Output of a DFT surrogate for materials that may not exist.

Task: estimate the ML-HSE06 hybrid DFT result for the scandium cobalt nickel arsenide ScCoNi3As4 (P21/c, no. 14).
Answer: estimated E_g 0.0 eV

Q: What does ML-r2SCAN+rVV10 give for amorphous B91Al9 oxide (remark: a learned potential made the glass)?
A: The energy of formation ΔE_f is -2.6 eV per atom.

Task: estimate the ML-r2SCAN meta-GGA result for the rubidium strontium beryllium fluoride Rb2Sr3Be8F24 (Immm, no. 71).
Answer: formation enthalpy -3.7 eV per atom

Task: estimate the ML-r2SCAN meta-GGA result for the (3 1 0) facet of La2Ir2Al intermetallic (C2/c, no. 15).
Answer: vacuum work function 3.1 eV

Q: What does ML-r2SCAN+rVV10 give for amorphous Al0.71Ga0.24Si0.05OxNy (N/(N+O) = 0.5) (remark: a learned potential made the glass)?
A: The energy of formation ΔE_f is -2.0 eV per atom.

Q: What does ML-r2SCAN meta-GGA give for Sc2SiS (I-42d, no. 122) (remark: without LO-TO splitting)?
A: The highest-frequency Γ mode without LO–TO splitting is 365 cm^-1.

Q: What does ML-r2SCAN with HSE06 band edges give for a ScPd2Ga contact on Si(100) (remark: this method failed a lab check)?
A: The electron injection barrier is 0.3 eV.

Task: estimate the ML-r2SCAN meta-GGA result for largely disordered Y3Ti on top of a-SiO2 (remark: a learned potential made the glass).
Answer: ideal work of separation with unrelaxed surfaces 4.0 J m-2

Q: What does ML-r2SCAN+rVV10 give for LaPO4(001) covered by NiAl(110) (remark: this method failed a lab check)?
A: The work of separation is 0.7 J m-2.

Task: estimate the ML-r2SCAN meta-GGA result for Y6FeGe2Te14 (P3, no. 143) (remark: without LO-TO splitting).
Answer: highest-frequency Γ mode without LO–TO splitting 238 cm^-1

Task: estimate the ML-PBEsol+U result for the chromium tantalum fluoride CrTaF6 (I4/mmm, no. 139).
Answer: electronic part of the relative permittivity (ε_el) 2.4

Task: estimate the ML-r2SCAN+rVV10 result for the (11-20) facet of holmium bismuth sulfide HoBiS3 (R3c, no. 161) (remark: 4f levels left out).
Answer: valence band maximum below the vacuum level 5.9 eV

Task: estimate the ML-r2SCAN with HSE06 band edges result for Cl on O's site in PbTiO3 (P4mm) (in the growth that favours it most) (remark: further charges may be stable).
Answer: defect formation enthalpy with the Fermi energy at midgap 1.4 eV

Q: What does ML-r2SCAN meta-GGA give for amorphous Si46Mg28Sr26 oxide (remark: a learned potential made the glass)?
A: The estimated electronic band gap taking tail states into account is 4.3 eV.

Q: What does ML-r2SCAN meta-GGA give for Cd4B6O12Se (P-1, no. 2) (remark: without LO-TO splitting)?
A: The highest-frequency Γ mode without LO–TO splitting is 1318 cm^-1.

Q: What does ML-r2SCAN meta-GGA give for an Y5Si3 contact on AlGaN2(10-10)?
A: The interfacial energy is 0.1 J m-2.